Learned estimates of DFT results (not simulated directly).

| Formula | Space group | System | Method | Remark | Result |
|---|---|---|---|---|---|
| V3Mo2IrSe6 | No. 148 | - | ML-r²SCAN+rVV10 | - | elastic stiffness constant C33 161 GPa |
| Ba2PdF6 | No. 64 | evaluated at temperature T = 300 K | ML-r²SCAN | - | lattice thermal diffusivity (D_lat) 0.76 mm²/s |
| Rb2TiPoSe2 | No. 12 | - | ML-r²SCAN+rVV10 shifted to the HSE06 gap | - | long-wavelength refractive index 2.30 |
| KHfS2F | No. 11 | gadolinium-on-hafnium substitution (GdHf) | ML-r²SCAN with HSE06 band edges | further charges may be stable; 4f levels left out | (0/-) acceptor level below the conduction band 2.22 eV |